compound; symmetry; case; method; remark; result
MgZr5Rh6; Immm; -; ML-r2SCAN; -; ΔE_f -0.80 eV per atom
ordered Na0.5Li0.5F; Pnma; -; ML-r2SCAN; -; static dielectric constant κ 6.8
Ba8Si18O41(GdO3)2; P1; -; ML-r2SCAN; -; static dielectric constant κ 8.0
LiCa6La3Ag2Se12; Cm; point defect Ca_i, in the growth that favours it most; ML-r2SCAN with HSE06 band edges; further charges may be stable; formation energy with the Fermi level at midgap 2.70 eV
Mg0.6875Cd0.3125S–GaSb0.375P0.625 heterointerface on a (001) Ge substrate; -; -; ML-HSE06 with spin–orbit coupling; this method failed a lab check; VBO (Cd0.3125Mg0.6875S − GaP0.625Sb0.375) -2.25 eV
Al0.5Ga0.5As0.4375P0.5625–Ge heterointerface on a (001) In0.125Al0.875As substrate; -; -; ML-HSE06 with spin–orbit coupling; this method failed a lab check; CBO (Ge − Al0.5Ga0.5As0.4375P0.5625) -0.09 eV
RaThInP3; Cmcm; Th_Ra + Ra_Th antisite pair, charge: 0; ML-r2SCAN; -; formation energy of a close antisite pair 1.62 eV
HfZrNi6H; Pmmm; -; ML-r2SCAN; -; rigidity modulus 79 GPa
MgWO4; P2/c; Al on Mg's site; ML-r2SCAN with HSE06 band edges; further charges may be stable; trap level E_t − E_v (1+/0) 4.08 eV
tetragonal Ba2PbO4(001) with a fcc Ag(111) overlayer; -; -; ML-r2SCAN+rVV10 with HSE06 band edges; this method failed a lab check; n-type Schottky barrier height 0.15 eV
Al0.25In0.75As–Al0.4375In0.5625As heterointerface on a (001) InP substrate; -; -; ML-HSE06 with spin–orbit coupling; this method failed a lab check; VBO (In0.75Al0.25As − In0.5625Al0.4375As) 0.16 eV
Zn4Mo3Tc; Pmmm; -; ML-r2SCAN; -; ΔE_f 0.07 eV per atom